At the ML-DFT-r2SCAN level, ScAlInO4 (P4122) shows a hole density-of-states effective mass of 6.9 m0.

According to ML-DFT-r2SCAN, monoclinic Sr2HgTeO6 (P2_1/c, #14) has a hole density-of-states effective mass of 3.27 m0.

According to ML-DFT-r2SCAN, tetragonal ThTa4O12 (I4_1/acd, #142) has a hole density-of-states effective mass of 6.9 m0.

According to ML-r2SCAN+rVV10, triclinic Cu10H7BrFNO (P-1, #2) has a hole density-of-states effective mass of 5.1 m0.